Neural-network predictions for materials that may not exist (not first-principles results):

## Ca(111)–LiGaO₂(010) (β-NaFeO2 structure) interface
ML-r2SCAN+rVV10 results
remark: this method failed a lab check
work of separation: 2.0 J m⁻²

## Cu(111)–Si₃N₄(101̄0) (β-silicon nitride structure) interface
ML-r2SCAN+rVV10 results
remark: this method failed a lab check
work of separation: 1.9 J m⁻²

## V(110)–CdF₂(111) (fluorite structure) interface
ML-r2SCAN+rVV10 results
remark: this method failed a lab check
work of separation: 2.2 J m⁻²

## Ti(0001)–LiAlO₂(100) (γ-LiAlO2 structure) interface
ML-r2SCAN+rVV10 results
remark: this method failed a lab check
work of separation: 1.4 J m⁻²

## Zn(0001)–B-ended TiB₂(0001) (aluminium diboride structure) interface
ML-r2SCAN+rVV10 results
remark: this method failed a lab check
work of separation: 2.4 J m⁻²

## CuZn(110)–ScN(001) (rock salt structure) interface
ML-r2SCAN+rVV10 results
remark: this method failed a lab check
work of separation: 1.3 J m⁻²

## Pt(001)–K-ended KMgF₃(001) (cubic perovskite structure) interface
ML-r2SCAN+rVV10 results
remark: this method failed a lab check
work of separation: 0.4 J m⁻²

## NiAl(110)–KTaO₃(110) (cubic perovskite structure) interface
ML-r2SCAN+rVV10 results
remark: this method failed a lab check
work of separation: 0.9 J m⁻²

## CuZn(110)–N-ended Ta₂N(1̄21̄1) (ε-Fe2N structure) interface
ML-r2SCAN+rVV10 results
remark: this method failed a lab check
work of separation: 2.7 J m⁻²

## Co(0001)–HfO₂(101) (tetragonal zirconia structure) interface
ML-r2SCAN+rVV10 results
remark: this method failed a lab check
work of separation: 1.3 J m⁻²

## CuPd(110) on N-ended Ta2N(0001) (ε-Fe2N structure)
ML-r2SCAN+rVV10 results
remark: this method failed a lab check
work of separation: 2.2 J m⁻²

## Ru(0001)–N-ended Ta₂N(1̄21̄1) (ε-Fe2N structure) interface
ML-r2SCAN+rVV10 results
remark: this method failed a lab check
work of separation: 4.2 J m⁻²